Properties predicted by machine learning for real and hypothetical materials

[ML-r2SCAN+rVV10] SiMoO4F2 (space group Pc): modulus of rigidity (G) = 39.1 GPa